Rough figures, taken from calculations and perturbed at random.

Modelling the Σ17(410) Cu GB with O_Cu at the loose site with approximate r2SCAN (VASP, on a learned potential's structure, cutoff ev: 450, mesh ang: 32), one finds that the segregation energy normalized by the number of defects is -0.94 eV.
As for the Si0.5Ge0.5/Si(111) heterostructure with an interfacial Ge or Si atom replaced by Be (areal density 1.95 × 10¹⁴ cm⁻²) (remark: the alloy is an ordered stand-in), the site energy inside Si0.5Ge0.5 with respect to that inside Si with approximate r²SCAN comes out at -0.7 eV.
Modelling the β-In0.25Ga1.75O3/β-AlIn0.5Ga0.5O3 heterojunction, (010) orientation, at the in-plane lattice constant of β-Ga2O3 (remark: this method failed a lab check: barrier for holes) with approximate dielectric-dependent hybrid + spin-orbit coupling, one finds that the valence-band offset (first layer minus the second layer) is 0.1 eV.
For substitutional N on the Si site at the GaP/Si(001) interface (areal density 1.69 × 10¹⁴ cm⁻²) (remark: another sort of site lies lower), approximate r²SCAN gives the segregation energy from bulk Si as -0.5 eV.
At the approximate HSE level, the pairing energy (neutral pair from neutral constituents, > 0 is attractive) for a complex of Re on the W site and O on the S site in 2H-WS2 (P63/mmc, No. 194) (remark: the donor level of Re_W is probably too deep) is about -0.24 eV.
We report the approximate HSE energy barrier for migration along [0 1 0] for interstitial W (W_i) diffusion in orthorhombic YF3 (2+ charge state, unpaired electrons: 2) as 1.5 eV.
The value we adopt for the approximate r2SCAN+rVV10 with HSE06 band edges conduction-band offset (top layer minus the bottom layer) of arsenene on SnSe2 is 1.46 eV.
Within approximate r2SCAN (VASP, relaxed), the ΔSBH for electrons for B for Si in the film (site 8, with 7 Ti, 1 Ge and 1 Si as neighbours) at a contact of amorphous Ti0.50(Si,Ge)0.50 on Si0.5Ge0.5, sample 17 comes to about 0.2 eV.
Using approximate HSE, we find that the energy of the highest-lying transition state in which the impurity atom moves for vacancy-assisted diffusion of substitutional N on Si sites in diamond-cubic Si (1- charge state, unpaired electrons: 2) is 2.96 eV.
